Estimated by a model fitted to DFT

Within ML-r2SCAN+rVV10, C2/m TaAs2(10-1) on I4/mmm Pa(101) is found to have an ideal work of separation (W_sep) of 3.3 J/m^2. P63/mcm Sc5Ge3(0001) on I4/mmm Th2N2Te(101) was studied in ML-r2SCAN+rVV10 (remark: this method failed a lab check: work of separation), where its ideal work of separation (W_sep) equals 1.9 J/m^2. Within ML-r2SCAN+rVV10, cubic Ag2MoO4(110) with a cubic NbC(100) overlayer (remark: this method failed a lab check: work of separation) is found to have an ideal work of separation (W_sep) of 1.5 J/m^2. hexagonal GaN(11-20) with a rhombohedral BaTiO3(11-20) overlayer was studied in ML-r2SCAN+rVV10, where its ideal work of separation (W_sep) equals 1.1 J/m^2. Within ML-r2SCAN+rVV10, cubic AlSb(110) with a cubic TiNiSn(110) overlayer is found to have an ideal work of separation (W_sep) of 2.4 J/m^2. P4/mmm CuAu(001) on Fd-3m ZnCr2O4(100) was studied in ML-r2SCAN+rVV10 (remark: this method failed a lab check: work of separation), where its ideal work of separation (W_sep) equals 2.3 J/m^2. tetragonal TaMoN(001) with a hexagonal YSi2(10-10) overlayer was studied in ML-r2SCAN+rVV10, where its ideal work of separation (W_sep) equals 1.3 J/m^2. cubic ZnTe(100) with a cubic HfPdSn(110) overlayer was studied in ML-r2SCAN+rVV10, where its ideal work of separation (W_sep) equals 1.2 J/m^2. cubic BP(110) with a hexagonal AuSn(10-10) overlayer was studied in ML-r2SCAN+rVV10 (remark: this method failed a lab check: work of separation), where its ideal work of separation (W_sep) equals 1.2 J/m^2. Within ML-r2SCAN+rVV10, orthorhombic BiNbO4(010) with a cubic NbIr3(111) overlayer (remark: this method failed a lab check: work of separation) is found to have an ideal work of separation (W_sep) of 1.6 J/m^2. Within ML-r2SCAN+rVV10, Pm-3m MgPd(111) on P-3m1 BaMg2As2(0001) (remark: this method failed a lab check: work of separation) is found to have an ideal work of separation (W_sep) of 2.2 J/m^2. hexagonal Nb2GaC(0001) with a cubic Ag(111) overlayer was studied in ML-r2SCAN+rVV10, where its ideal work of separation (W_sep) equals 3.2 J/m^2. Within ML-r2SCAN+rVV10, cubic Cu(110) with an orthorhombic CrB4(100) overlayer is found to have an ideal work of separation (W_sep) of 3.8 J/m^2. Within ML-r2SCAN+rVV10, cubic MgAg(110) with a cubic Ta(111) overlayer is found to have an ideal work of separation (W_sep) of 2.8 J/m^2. cubic Ag2O(100) with a tetragonal Ba3In2O6(001) overlayer was studied in ML-r2SCAN+rVV10, where its ideal work of separation (W_sep) equals 1.2 J/m^2. Within ML-r2SCAN+rVV10, cubic Rb2PtCl6(111) with a trigonal Zr5Te6(10-10) overlayer (remark: this method failed a lab check: work of separation) is found to have an ideal work of separation (W_sep) of 0.6 J/m^2.